Estimates, from a fitted model

Each compound, then its ML-estimated electron work function [eV]
SrP6 | 4.2
BaZnSi₀.₅Ge₀.₅ | 2.3
KPbCl3 | 4.5
SiTe₄V₂ (P2₁/c) | 4.7
La₀.₁Sr₀.₉B₆ | 2.9
La₀.₈Ca₀.₂B₆ (Pm3̄m) | 2.6
O6HAs4F3 (P212121) | 5.5
Ge₄Y₃ | 3.7
Nb₀.₂Pd₀.₈ | 4.9
La₂Ni | 2.8
NiRh₆ | 5.2
Ta6In5 | 4.3
BiK₃Te₅Zr | 4.1
Ni₄O₉Ta₂ | 5.3
Ge₁₂Ti | 4.7
CCl₃NO₆Sn | 5.7
Ag₀.₅Sn₀.₅ (P6₃/mmc) | 4.4
InOI₀.₁Br₀.₉ | 5.4
Au₀.₃Fe₀.₇C₀.₉₁ | 4.9
NaIn0.44Sb0.56Te2 | 4.9
NaCdCl3 (R-3) | 4.9
La₀.₇₉Ca₀.₂₁B₆ | 2.6
As₂CsRh₂ (I4/mmm) | 1.7
KO8 | 5.1
AgBaFS | 4.6
Fe₃OPb | 4.1
Eu₀.₇₅Ba₀.₂₅Te | 3.4
GdSn₀.₇Ge₁.₃ | 4.0
F₆KLi₂Mo | 3.9
La0.11Sr0.89B6 (Pm-3m) | 2.9
P₀.₉₉Pt₀.₀₁ | 4.5
LuS₃Sc | 4.6